Tl2Ni3Se2 shows an ML-estimated longitudinal sound velocity of around 2.95 km·s⁻¹.
NaAlH2HfO5 shows an ML-estimated highest Γ-point phonon frequency of around 2276 cm⁻¹.